Machine-learning estimates, not calculations

When interstitial In diffusion in HfO2 in Pca21 (polar orthorhombic, charge +3) is calculated with ML-estimated r2SCAN, the energy barrier for diffusion (excluding formation) is 2.11 eV.

When interstitial H and the N-on-Si substitution side by side in beta-Si3N4 in P63/m is calculated with ML-HSE06, the binding energy of the neutral pair is 4.38 eV.

We ran surrogate HSE06 on antimony at an aluminum site paired with zirconium in place of one aluminum atom in α-Al2O3 in R-3c (remark: shallow levels aren't counted) and found that its +1/0 ionization level above the VBM is 5.88 eV.

We ran ML-HSE06 on Al on the Sn sublattice directly beside a single C atom replacing Sn in rutile SnO2 (remark: shallow levels aren't counted) and found that its position of the 0/-1 level above the VBM is 1.34 eV.

We ran ML-estimated HSE06 on a nearest-neighbor pair of a Pd_C substitution and substitutional Mg on the Si sublattice in 4H-SiC in P63mc (remark: shallow levels aren't counted) and found that its transition level above valence band (-1/-2) is 2.54 eV.

We ran ML-HSE06 on the 1NN complex of a single Cr interstitial with an extra C atom between lattice sites in α-quartz SiO2 in P3221 and found that its binding energy (positive if they attract) (C_i(-2) + Cr_i(0) → C_i–Cr_i(-2)) is 1.71 eV.

We ran ML-predicted HSE06 on Zn on Ge's site next to interstitial O in diamond-cubic Ge in Fd-3m and found that its binding energy (positive if they attract) (Zn_Ge(-2) + O_i(0) + h⁺ → Zn_Ge–O_i(-1)) is 0.13 eV.

When a single P atom replacing S and the Na_Zn substitutional defect side by side in zinc-blende ZnS in F-43m is calculated with surrogate HSE06, the fixed-charge binding energy for Na_Zn(-1) + P_S(0) → Na_Zn–P_S(-1) is 0.32 eV.

When interstitial C next to interstitial N in cubic diamond (C) is calculated with ML-predicted HSE06, the energy gain upon C_i(0) + N_i(-1) → C_i–N_i(-1) is 4.53 eV.

We ran ML-predicted HSE06 on the first-neighbour pair formed by one Se atom in place of a host N atom and the Be_i defect in wurtzite GaN (remark: shallow levels aren't counted) and found that its +3/+1 charge-state transition energy above the VBM is 2.83 eV.

When a complex of the Mg monovacancy and a single C interstitial at nearest-neighbour separation in MgO in Fm-3m is calculated with ML-HSE06 (remark: shallow levels aren't counted), the transition level above valence band (-2/-3) is 6.26 eV.

We ran ML-HSE06 on a Na_i interstitial beside zinc at a silicon site in silicon (remark: shallow levels aren't counted) and found that its distance of the 0/-1 level below the conduction band is 0.88 eV.

We ran ML-predicted HSE06 on the N-on-O substitution and C at a site normally held by Zr side by side in monoclinic ZrO2 (remark: shallow levels aren't counted) and found that its thermodynamic charge transition level (-1/-3) from the valence band is 4.43 eV.

When the 1NN complex of one Ga atom in place of a host Al atom with one Hf atom in place of a host Al atom in rhombohedral LaAlO3 in R-3c is calculated with surrogate HSE06, the binding energy (Fermi level at the conduction band's bottom) is 0.08 eV.

When C on In's site next to interstitial Li in CuAu-I ordered InGaAs2 in P-4m2 (an ordered alloy) is calculated with ML-predicted HSE06, the association energy for C_In(+1) + Li_i(+1) → C_In–Li_i(+2) is -0.17 eV.

We ran surrogate HSE06 on the Be_i defect next to the Fe_Ge substitutional defect in quartz-type GeO2 and found that its Fermi-level-dependent binding energy at mid-gap is 1.93 eV.